These calculated values have been blurred a little, so none is exact

4H-SiC, complex of substitutional vanadium on the Si site and antisite C on the Si sublattice by approximate HSE06 → transition level below conduction band (0/-1) 1.82 eV